rhombohedral CoB$_{2}$O$_{3}$Cl(NO$_{3}$) [R3] / ML-r2SCAN+U+rVV10 / shear modulus 20.7 GPa
tetragonal plutonium manganese tin chloride Pu$_{2}$Mn$_{3}$Sn$_{6}$Cl$_{24}$ [I$\bar{4}$2d] / ML-r2SCAN+U / formation energy -1.51 eV/atom
cubic boron trioxide [Ia$\bar{3}$] / ML-r2SCAN0 (remark: without LO-TO splitting) / highest zone-center phonon 1670 cm-1
monolayer TiS3 on Cu(111) / ML-r2SCAN+rVV10 / unrelaxed work of separation 1.35 J/m²
interface of InAs with In$_{0.125}$Al$_{0.625}$Ga$_{0.25}$P, strained to In$_{0.125}$Ga$_{0.875}$P (110) / ML-HSE06 + spin-orbit coupling (remark: this method failed a lab check) / electron barrier from the first layer into the second 0.79 eV
Eu6NbO12 [R-3], (0001) surface / ML-DFT (r2SCAN) / surface energy 0.75 J/m2
amorphous Si$_{0.4}$Ti$_{0.39}$Nb$_{0.21}$O$_{2.105}$ / ML-r2SCAN with HSE06's shift (remark: a learned potential made the glass; this method failed a lab check) / estimated Tauc gap 4.41 eV
Cd$_{2}$SeTe(001) covered by Lu / ML-DFT (r2SCAN) / interface energy -2.33 J/m²
amorphous Zr$_{0.7}$Ta$_{0.26}$Nb$_{0.04}$O$_{2.15}$ / ML-r2SCAN+rVV10 (remark: a learned potential made the glass) / density 6.23 g/cm³
monoclinic calcium copper oxide CaCu$_{2}$O$_{2}$ [C2/c] / ML-DFT (r2SCAN) / mean lattice thermal conductivity with one isotope of each element at 300 K by the Boltzmann equation in r2SCAN 4.2 W/(m K)
Al$_{0.6}$Hf$_{0.4}$O$_{1.03}$N$_{0.44}$/GaN gate stack / ML-r2SCAN with hybrid band edges (remark: a learned potential made the glass; this method failed a lab check) / electron barrier 1.62 eV
amorphous Hf0.6Zn0.4O1.6 on SiGe / ML-r2SCAN with hybrid band edges (remark: a learned potential made the glass; this method failed a lab check) / electron barrier 1.46 eV
triclinic Bi$_{23}$FeGe$_{2}$O$_{40}$ [P$\bar{1}$] / ML-r2SCANh / estimated band gap 3.35 eV
Tl(0001) deposited on orthorhombic perovskite-structured YAlO$_{3}$(100) / ML-r2SCAN+rVV10 with HSE06 band edges / electron barrier 2.99 eV
monoclinic intermetallic Y$_{2}$Ir$_{2}$Cu [C2/c] / ML-DFT (r2SCAN) / estimated band gap 0.00 eV
Fe$_{3}$Cd/Al$_{2}$O$_{3}$ interface / ML-DFT (r2SCAN) (remark: a learned potential made the glass; this method failed a lab check) / effective work function 4.02 eV